Estimated by a model fitted to DFT

ML-HSE gives the complex formed by a substitutional F impurity at the O site and a substitutional Mn impurity at the Hf site (FO–MnHf) in ferroelectric orthorhombic HfO₂ a pairing energy (F(O)¹⁻ + Mn(Hf)³⁻ → (F(O)–Mn(Hf))⁴⁻, positive = bound) of 0.36 eV.
ML-predicted HSE predicts that the complex formed by a substitutional Mo impurity at the Al site and a substitutional W impurity at the La site (MoAl–WLa) in rhombohedral LaAlO₃ has a pairing energy (EF at the CBM, positive = bound) of 1.18 eV.
ML-estimated HSE predicts that the complex formed by a substitutional Si impurity at the In site and an O interstitial (Si(In)–Oᵢ) in cubic InP (F4̄3m, no. 216) has a pairing energy (Si(In)¹⁺ + Oᵢ⁰ → (Si(In)–Oᵢ)¹⁺, positive = bound) of 0.45 eV.
ML-HSE predicts that the complex formed by a substitutional Ge impurity at the Zr site and a substitutional Si impurity at the Zr site (GeZr–SiZr) in baddeleyite (ZrO₂) has a pairing energy (Fermi level at the host's own trapped hole's level, positive = bound) of 0.43 eV.